Values estimated by a neural network for materials that may not exist (not first-principles results)

ML-r²SCAN with HSE06 band edges run on Cs4Ta2S11 (Pca21), S vacancy, in the growth that favours it most (remark: further charges may be stable) finished: ΔHf (EF = E_VBM + Eg/2) = 0.34 eV
ML-DFT (r2SCAN) run on amorphous SiO2/HfO2 with an oxide layer of 75% Ta and 25% Al (remark: a learned potential made the glass; this method failed a lab check; the HfO2 is largely crystalline) finished: Vth change = -0.032 V
ML-DFT (r2SCAN) run on Ti2Ta (C2/m) finished: shear modulus μ = 48.7 GPa
ML-DFT (r2SCAN) run on Ni5Pd7 (P4/mmm), (110) surface finished: surface energy γ = 1.73 J/m2
ML-DFT (r2SCAN) run on Se57B29Ag14 glass (remark: a learned potential made the glass) finished: static relative permittivity = 12.0
ML-r²SCAN+rVV10 run on ZnTiO3(0001)–Rh(001) interface (remark: this method failed a lab check) finished: ideal work of separation = 1.43 J/m2
ML-r²SCAN with HSE06 band edges run on Tb3CuGeSe7 (P63), Cu on Ge's site, in the growth that favours it most (remark: further charges may be stable) finished: ΔHf (EF = E_VBM + Eg/2) = 1.46 eV
ML-r²SCAN+rVV10 run on TiSc3K3S8 (R-3m) finished: predicted electronic band gap = 1.30 eV
ML-r²SCAN, quasi-harmonic to first order run on Hf3YN4 (P63/mmc) finished: average linear CTE at room temperature (r2SCAN) = 6.6 ppm/°C
ML-r²SCAN+rVV10 with HSE06 band edges run on Na2O(111)–Pt3Sn(111) interface finished: n-type Schottky barrier = 2.28 eV
ML-r²SCAN+U, with HSE06's ε∞ run on V2FeO6 (C2/m) finished: static dielectric constant ε0 = 15.6
ML-r²SCAN+rVV10 with HSE06 band edges run on antifluorite Mg2Si(110) on cubic BaSe(100) finished: valence band discontinuity ΔEv (positive if higher in Mg2Si) = 2.16 eV
ML-hybrid DFT (HSE06) run on Zn2Tl2GeTe4 (Ibam) finished: predicted electronic band gap = 0.94 eV
ML-DFT (r2SCAN) run on In2SiS (I-42d) finished: shear modulus μ = 24.3 GPa
ML-DFT (r2SCAN) run on Mn4TaZrLa2Ge2 (I4mm), (102) surface finished: surface energy γ = 1.42 J/m2
ML-r²SCAN+rVV10 run on ML PbI2 contacted by Ru(10-11) finished: work of adhesion W_adh for rigid separation = 1.14 J/m2